Estimated by a model fitted to DFT

aluminum nitride, Ta(Al)–Naᵢ center by surrogate HSE06 hybrid DFT -> E_bind for (Ta(Al)-Naᵢ)⁰ formed from Ta(Al)⁻ + Naᵢ⁺ (positive if bound) 1.37 eV
molybdenite (molybdenum disulphide) (space group P6₃/mmc), Ga(Mo)–Se(S) center by ML-estimated HSE06 hybrid DFT -> E_bind for Fermi energy at the valence band edge (positive if bound) 0.11 eV
wurtzite GaN (space group P63mc), Cu on Ga's site next to interstitial Li by surrogate HSE06 hybrid DFT -> E_bind for Fermi energy at the conduction band edge (positive if bound) 1.56 eV
fluorite calcium fluoride, C(Ca)–Mg(Ca) center by ML-predicted HSE06 hybrid DFT -> E_bind for (C(Ca)-Mg(Ca))³⁺ formed from C(Ca)²⁺ + Mg(Ca)⁺ (positive if bound) 0.4 eV
gallium(III) arsenide, Cu(Ga)–Nb(Ga) center by ML-HSE06 hybrid DFT -> E_bind for (Cu(Ga)-Nb(Ga))⁺ formed from Cu(Ga)⁻ + Nb(Ga)²⁺ (positive if bound) 0.67 eV
monoclinic HfO2 (space group P21/c), In on Hf's site next to La on Hf's site by ML-HSE06 hybrid DFT -> E_bind for (In(Hf)-La(Hf))⁺ formed from In(Hf)⁺ + La(Hf)⁰ (positive if bound) 1.25 eV
IGZO (space group P2/m), Al(Zn)–Sr(Zn) center, long-range-ordered alloy by estimated HSE06 hybrid DFT -> E_bind for (Al(Zn)-Sr(Zn))⁺ formed from Al(Zn)⁺ + Sr(Zn)⁰ (positive if bound) 0.09 eV
rhombohedral LaAlO3 (space group R-3c), Sc on La's site next to Zn on Al's site by surrogate HSE06 hybrid DFT -> E_bind for (Sc(La)-Zn(Al))⁺ formed from Sc(La)⁰ + Zn(Al)⁺ (positive if bound) 0.32 eV
diamond cubic Si (space group Fd-3m), interstitial H next to interstitial vanadium (V, which isn't a vacancy) by ML-HSE06 hybrid DFT -> E_bind for (Hᵢ-vanadiumᵢ)⁺ formed from Hᵢ⁰ + vanadiumᵢ⁺ (positive if bound) 1.86 eV
θ-aluminum oxide (space group C2/m), Y(Al)–Crᵢ center by ML-predicted HSE06 hybrid DFT -> E_bind for Fermi energy at mid-gap (positive if bound) 0.2 eV
C (space group Fd-3m), N on C's site next to interstitial Fe by ML-HSE06 hybrid DFT -> E_bind for (N(C)-Feᵢ)²⁺ formed from N(C)⁺ + Feᵢ⁺ (positive if bound) -0.47 eV
zinc-blende ZnSe (space group F-43m), C on Se's site next to Na on Zn's site by ML-HSE06 hybrid DFT -> E_bind for (C(Se)-Na(Zn))⁻ formed from C(Se)⁰ + Na(Zn)⁻ (positive if bound) 0.64 eV
zircon-type hafnium orthosilicate, F(O)–Nb(Si) center by ML-HSE06 hybrid DFT -> E_bind for (F(O)-Nb(Si))²⁻ formed from F(O)⁻ + Nb(Si)⁻ (positive if bound) 0.93 eV
bixbyite indium(III) oxide (space group Ia-3), Ta(In)–V(In) center by ML-predicted HSE06 hybrid DFT -> E_bind for (Ta(In)-V(In))²⁺ formed from Ta(In)²⁺ + V(In)⁰ (positive if bound) 0.9 eV
tungstenite (tungsten disulphide) (space group P6₃/mmc), Nb(W)–Ti(W) center by ML-predicted HSE06 hybrid DFT -> E_bind for Fermi energy at the valence band edge (positive if bound) -0.07 eV
alpha-quartz silicon dioxide (space group P3₂21), Ga(Si)–Li(Si) center by ML-HSE06 hybrid DFT -> E_bind for neutral pair from neutral constituents (positive if bound) 2.25 eV
Si2N2O (space group Cmc21), Mg on Si's site next to Zn on Si's site by ML-estimated HSE06 hybrid DFT -> E_bind for (Mg(Si)-Zn(Si))³⁻ formed from Mg(Si)²⁻ + Zn(Si)⁻ (positive if bound) -0.84 eV
zinc-blende SiGe (space group F-43m), Ga on Si's site next to In on Ge's site, an ordered alloy by ML-HSE06 hybrid DFT -> E_bind for (Ga(Si)-In(Ge))⁻ formed from Ga(Si)⁻ + In(Ge)⁻ + h⁺ (positive if bound) -0.17 eV
cubic boron arsenide (space group F-43m), C(As)–I(As) center by ML-estimated HSE06 hybrid DFT -> E_bind for Fermi energy at the conduction band edge (positive if bound) 0.5 eV
α-stannous oxide, As(O)–Ti(Sn) center by ML-predicted HSE06 hybrid DFT -> E_bind for neutral pair from neutral constituents (positive if bound) 0.37 eV
rutile germania, Y(Ge)–Fᵢ center by ML-HSE06 hybrid DFT -> E_bind for (Y(Ge)-Fᵢ)²⁻ formed from Y(Ge)⁻ + Fᵢ⁻ (positive if bound) 0.35 eV
ordered Hf₀.₅Zr₀.₅O₂ (space group Pc), S(O)–Zn(Hf) center, long-range-ordered alloy by surrogate HSE06 hybrid DFT -> E_bind for neutral pair from neutral constituents (positive if bound) 4.12 eV
h-BN (space group P63/mmc), Si on B's site next to Sn on B's site by surrogate HSE06 hybrid DFT -> E_bind for (Si(B)-Sn(B))⁻ formed from Si(B)⁰ + Sn(B)⁻ (positive if bound) 0.79 eV
gallium antimonide, S(Sb)–V(Ga) center by ML-HSE06 hybrid DFT -> E_bind for neutral pair from neutral constituents (positive if bound) 1.6 eV
wurtzite ZnO (space group P63mc), vacancy of O next to interstitial Co by surrogate HSE06 hybrid DFT -> E_bind for Fermi energy at the valence band edge (positive if bound) -1.76 eV
zinc-blende InP (space group F-43m), Ti on In's site next to a vacancy of P by ML-HSE06 hybrid DFT -> E_bind for (Ti(In)-V(P))²⁺ formed from Ti(In)⁺ + V(P)⁺ (positive if bound) -0.15 eV
tetragonal STO, Sc(Ti)–Mnᵢ center by ML-estimated HSE06 hybrid DFT -> E_bind for Fermi level at the host's own trapped hole's level (positive if bound) 0.29 eV
zirconium orthosilicate (space group I4₁/amd), Mn(Zr)–Zr(Si) center by ML-estimated HSE06 hybrid DFT -> E_bind for (Mn(Zr)-Zr(Si))⁻ formed from Mn(Zr)⁻ + Zr(Si)⁰ (positive if bound) 0.53 eV
monoclinic gallium(III) oxide, Al(Ga)–P(Ga) center by ML-estimated HSE06 hybrid DFT -> E_bind for Fermi energy at the conduction band edge (positive if bound) 0.04 eV
diamond-cubic Ge (space group Fd-3m), Bi on Ge's site next to Nb on Ge's site by ML-HSE06 hybrid DFT -> E_bind for (Bi(Ge)-Nb(Ge))⁰ formed from Bi(Ge)⁺ + Nb(Ge)⁻ (positive if bound) 0.73 eV
4H-SiC (space group P63mc), Ti on Si's site next to interstitial Cu by estimated HSE06 hybrid DFT -> E_bind for (Ti(Si)-Cuᵢ)⁻ formed from Ti(Si)⁰ + Cuᵢ⁻ (positive if bound) 0.88 eV
magnesia, Ga(Mg)–Liᵢ center by ML-estimated HSE06 hybrid DFT -> E_bind for Fermi energy at the conduction band edge (positive if bound) 0.8 eV